Surrogate-model predictions

compound, space group, case, method, remark, result
hexagonal lanthanum(III) oxide, -, "Ta interstitial migration, q = +1", ML-estimated HSE06, -, migration barrier 1.46 eV
ZnTe, F-43m, "Sn migration by the interstitial mechanism, zinc-blende, charge +1", ML-HSE06, -, migration barrier 0.86 eV
wurtzite aluminium nitride, -, As-Ga pair (As_N–Ga_N), surrogate HSE06, shallow levels aren't counted, (+2/+1) defect level above the top of the valence band 1.76 eV
2H-MoS2, P63/mmc, Li on Mo's site next to Ti on Mo's site, estimated HSE06, -, E_bind for Li_Mo^× + Ti_Mo′ ⇌ (Li_Mo-Ti_Mo)′ (positive = bound) 0.89 eV
wurtzite gallium mononitride, -, Ca-Y pair (Ca_Ga–Y_Ga), ML-estimated HSE06, -, E_bind for Ca_Ga^× + Y_Ga^× ⇌ (Ca_Ga-Y_Ga)^× (positive = bound) -0.01 eV
monoclinic ZrO2, P21/c, vacancy of O next to a vacancy of O, surrogate HSE06, -, E_bind for V_O^• + V_O^• ⇌ (V_O-V_O)^•• (positive = bound) -0.07 eV
InP, F-43m, "Al migration by the vacancy mechanism, zinc-blende, on In's site, paired with a vacancy of In, charge -3", ML-predicted r²SCAN, -, migration barrier 2.26 eV
monoclinic hafnium dioxide, P21/c, vacancy-Cu pair (V_O–Cu_i), surrogate HSE06, shallow levels aren't counted, (0/-1) defect level above the top of the valence band 4.93 eV
zinc-blende ZnS, -, "diffusion of the Mo_Zn-V_Zn complex, q = -3", surrogate HSE06, -, migration barrier 1.64 eV
cubic boron monoarsenide, F-43m, Al-O pair (Al_B–O_i), ML-predicted HSE06, -, E_bind for Al_B^× + O_i^× ⇌ (Al_B-O_i)^× (positive = bound) 0.18 eV
carbon (C), Fd-3m, Ge-Co pair (Ge_C–Co_i), ML-predicted HSE06, -, E_bind for E_F at the CBM (positive = bound) 0.69 eV
c-boron nitride, -, Fe-Si pair (Fe_B–Si_B), surrogate HSE06, shallow levels aren't counted, (0/-1) defect level below the bottom of the conduction band 0.08 eV
β-gallia, -, "Ba interstitial migration, q = +2", estimated r²SCAN, -, migration barrier 1.07 eV
MgO, Fm-3m, "Na migration by the interstitial mechanism, rock-salt, charge +1", ML-r²SCAN, -, migration barrier 1.06 eV
zinc-blende gallium(III) antimonide, -, "diffusion of the Zr_Ga-V_Ga complex, q = -4", ML-r²SCAN, -, migration barrier 2.06 eV
zinc-blende SiGe, F-43m, "F on Si's site next to Mn on Si's site, an ordered alloy", estimated HSE06, shallow levels aren't counted, (+2/+1) defect level above the top of the valence band 0.29 eV
zinc-blende aluminium arsenide, -, "C interstitial migration, q = -1", ML-estimated r²SCAN, -, migration barrier 0.99 eV
Si, Fd-3m, "Sn migration by the interstitial mechanism, diamond-cubic, charge +1", estimated r²SCAN, -, migration barrier 1.13 eV
3C-carborundum, -, "diffusion of the Mo_Si-V_Si complex, q = +2", ML-estimated r²SCAN, -, migration barrier 5.8 eV
tungstenite (tungsten(IV) sulfide), P63/mmc, Se-vacancy pair (Se_S–V_S), estimated HSE06, -, E_bind for Se_S^× + V_S′ ⇌ (Se_S-V_S)′ (positive = bound) 0.06 eV
InGaZnO4, P2/m, "Mn on Zn's site next to Sr on In's site, an ordered alloy", estimated HSE06, -, E_bind for Mn_Zn^•• + Sr_In′ ⇌ (Mn_Zn-Sr_In)^• (positive = bound) 0.82 eV
diamond-cubic Ge, Fd-3m, Te on Ge's site next to interstitial Ge, ML-estimated HSE06, shallow levels aren't counted, (+1/0) defect level above the top of the valence band 0.65 eV
wurtzite zinc monoxide, P63mc, C-Na pair (C_i–Na_i), estimated HSE06, shallow levels aren't counted, (+2/+1) defect level below the bottom of the conduction band 1.33 eV
corundum (aluminium oxide), -, Ti-Ni pair (Ti_Al–Ni_i), ML-HSE06, shallow levels aren't counted, (+2/+1) defect level above the top of the valence band 3.19 eV
rhombohedral perovskite lanthanum aluminum oxide, -, Al-Ti pair (Al_O–Ti_Al), ML-estimated HSE06, shallow levels aren't counted, (+1/0) defect level above the top of the valence band 3.28 eV
zinc-blende cadmium(II) telluride, -, Li-H pair (Li_Cd–H_i), surrogate HSE06, -, E_bind for neutral defects (positive = bound) 2.15 eV
zircon-type ZrSiO4, -, B-Na pair (B_Zr–Na_Si), ML-estimated HSE06, -, E_bind for neutral defects (positive = bound) 2.73 eV
c-indium sesquioxide, -, defect pair of a Be substitutional on In and a vanadium interstitial defect, ML-estimated HSE06, -, E_bind for Be_In′ + vanadium_i^••• ⇌ (Be_In-vanadium_i)^•• (positive = bound) 2.54 eV
HfZrO4, Pc, "Al on Hf's site next to Sc on Zr's site, an ordered alloy", ML-HSE06, shallow levels aren't counted, (+2/+1) defect level above the top of the valence band 0.46 eV
alpha-quartz silicon(IV) oxide, -, F-S pair (F_O–S_O), surrogate HSE06, -, E_bind for F_O^• + S_O^• ⇌ (F_O-S_O)^•• (positive = bound) -0.47 eV
ceria (cerium(IV) oxide), Fm-3m, Sc-K pair (Sc_Ce–K_i), ML-predicted HSE06, -, E_bind for Sc_Ce′ + K_i^• ⇌ (Sc_Ce-K_i)^× (positive = bound) 0.65 eV
bixbyite scandium(III) oxide, -, "Fe interstitial migration, q = 0", estimated HSE06, -, migration barrier 0.75 eV